Approximate values: calculated results with some random noise added.

Within approximate r2SCAN+rVV10, the work of separation for a silica (101̄0) [P3₂21]/La₄Ti₃O₁₂ (0001) [R3̄] junction comes to about 2.80 J m⁻².
The approximate r2SCAN+rVV10 prediction for the work of separation of a molybdenum (110) [Im3̄m]/LiPd (101̄1) [P6̄m2] junction is about 3.23 J m⁻².
When a dimolybdenum nitride (001) [I4₁/amd]/barium oxide (100) [Fm3̄m] junction (remark: this method failed a lab check: work of separation) is treated with approximate r2SCAN+rVV10, the work of separation is about 1.33 J m⁻².
If you need the work of separation for P63/mcm Zr5Ge3(10-10) on I4/mmm TiAl3(001), approximate r2SCAN+rVV10 gives about 3.74 J m⁻².
Based on approximate r2SCAN+rVV10, the work of separation for a palladium silicide (112̄1) [P6̄2m]/copper dialuminide (211) [I4/mcm] junction is estimated at 2.4 J m⁻².
The approximate r2SCAN+rVV10 functional places the work of separation for a KDyS₂ (0001) [R3̄m]/Ba₂NF (0001) [R3̄m] junction at about 0.7 J m⁻².
The table lists the approximate r2SCAN+rVV10 work of separation for a Ti₃Ge (110) [I4̄]/PdHg (101) [P4/mmm] junction as about 2.7 J m⁻².
When a gold (100) [Fm3̄m]/NdSF (001) [P4/nmm] junction (remark: this method failed a lab check: work of separation) is treated with approximate r2SCAN+rVV10, the work of separation is about 1.05 J m⁻².
In the approximate r2SCAN+rVV10 description of a manganese aluminum (001) [P4/mmm]/indium phosphide (100) [F4̄3m] junction (remark: this method failed a lab check: work of separation), the work of separation is about 1.8 J m⁻².
Q: What is the approximate r2SCAN+rVV10 work of separation for I4/mmm TiAl3(001) on F-43m HfPdSn(110) (remark: this method failed a lab check: work of separation)? A: 3.33 J m⁻².
For reference, the approximate r2SCAN+rVV10 work of separation for a ruthenium diboride (001) [Pmmn]/zirconia (110) [P2₁/c] junction (remark: this method failed a lab check: work of separation) is about 2.39 J m⁻².
Approximate r2SCAN+rVV10 puts the work of separation for lithium fluoride (001) covered by titanium nitride (001) (remark: this method failed a lab check: a work of adhesion's change between two substrates) at 0.4 J m⁻².
With the approximate r2SCAN+rVV10 functional, the work of separation for a ruthenium aluminide (111) [Pm3̄m]/CaZn₂P₂ (0001) [P3̄m1] junction (remark: this method failed a lab check: work of separation) works out to 3.1 J m⁻².
